Within ML-DFT (r2SCAN), trigonal strontium metavanadate (2-1-12) (space group P-31m, No. 162) is found to have an IP of 7.0 eV.

Within ML-DFT (r2SCAN), tetragonal MnFe5Ir2 (space group P4/mmm, No. 123) is found to have a Drude plasma frequency of 4.3 eV.

Within ML-r2SCAN+rVV10 with HSE06 band edges, a tetragonal ZnSnAs2 (110)/tetragonal MgSiAs2 (101) stack is found to have a valence band lineup (ZnSnAs2 measured from MgSiAs2) of 0.3 eV.

orthorhombic Ca2Ir3Ge2 (space group Cmm2, No. 35) was studied in ML-DFT (r2SCAN), where its bulk modulus equals 129 GPa.

triclinic Cs3Y2CuAg2O6 (space group P1, No. 1) was studied in ML-r2SCAN+rVV10, without spin-orbit coupling, averaged at 300 K, over all directions, where its mean hole effective mass mh* equals 4 m₀.

a film of Pt3Ni on amorphous Al2O3, with 4.5 O/nm² at the interface was studied in ML-DFT (r2SCAN) (remark: a learned potential made the glass; this method failed a lab check), where its effective work function equals 6.1 eV.

monoclinic Pt2Nb2BiSb (space group Pm, No. 6) was studied in ML-DFT (r2SCAN), where its hole effective mass mh* equals 0.8 m₀.

Within ML-r2SCAN+rVV10 with HSE06 band edges, trigonal Nd2O2Se (0001) with a cubic Co (100) overlayer (remark: this method failed a lab check; 4f levels left out) is found to have an n-type SBH of 1.2 eV.